| compound | symmetry | method | predicted bandgap [eV] |
|---|---|---|---|
| Cs4Cd2GeSiTe8 | Cc | ML-HSE06 hybrid DFT | 1.56 |
| tetragonal AlHgAsPd$_{12}$ | P4/mmm | ML-r2SCAN meta-GGA | 0.00 |